formula; space group; functional; remark; result
Sc2SnO4; Pnma; ML-r2SCAN; -; mean electron effective mass 0.92 electron masses
Fm-3m Cu(100) on P-3m1 Mg3Sb2(0001), fit 2; -; ML-r2SCAN+rVV10 with HSE06 band edges; this method failed a lab check; electron barrier -0.02 eV